Rough figures, taken from calculations and perturbed at random.

Approximate DFT (r2SCAN) puts the interface segregation energy with respect to a bulk-like site in Si0.5Ge0.5 for Sn in place of Ge or Si at the interface of Si0.5Ge0.5 on Ge(001) (1.55×10¹⁴ per cm²) (remark: the alloy is an ordered stand-in) at about 0.03 eV.
For N in place of Ge or Si at the interface of Si0.75Ge0.25 on Si(110) (1.19×10¹⁴ per cm²) (remark: another sort of site lies lower; the alloy is an ordered stand-in), the interface segregation energy with respect to a bulk-like site in Si0.75Ge0.25 at the approximate DFT (r2SCAN) level of theory is 0.06 eV.
The approximate DFT (r2SCAN) number for the interface segregation energy with respect to a bulk-like site in GaAs of Al0.5Ga0.5As on (001) GaAs with P substitution for As at the interface (1.56·10¹⁴ at./cm²) is about -0.08 eV.
For P incorporated on Ge or Si sites at the boundary between the Si0.5Ge0.5 layer and the underlying Si(110) (1.19·10¹⁴ at./cm²) (remark: the alloy is an ordered stand-in), approximate DFT (r2SCAN) gives the interface segregation energy with respect to a bulk-like site in Si0.5Ge0.5 as -0.08 eV.
The interface segregation energy with respect to a bulk-like site in Al0.25Ga0.75As obtained with approximate DFT (r2SCAN) for Al0.25Ga0.75As on (001) GaAs with Sb substitution for As at the interface (0.78·10¹⁴ at./cm²) is 0.0 eV.
For the interface segregation energy with respect to a bulk-like site in GaAs for AlAs on (001) GaAs with N substitution for As at the interface (0.78·10¹⁴ at./cm²), the approximate DFT (r2SCAN) value is about -1.2 eV.
The short answer is that the approximate DFT (r2SCAN) interface segregation energy with respect to a bulk-like site in InP for a substitutional Sc impurity (Al or In site) at the In0.5Al0.5As/InP(001) interface (0.72·10¹⁴ at./cm²) is about -0.12 eV.
The predicted interface segregation energy with respect to a bulk-like site in GaAs for C in place of As at the interface of In0.25Ga0.75As on GaAs(001) (1.56×10¹⁴ per cm²), using approximate DFT (r2SCAN), is about -0.12 eV.
As for interstitial H at the GaP/Si(001) interface (1.69·10¹⁴ at./cm²), the interface segregation energy with respect to a bulk-like site in GaP with approximate hybrid DFT (HSE06) comes out at -0.40 eV.
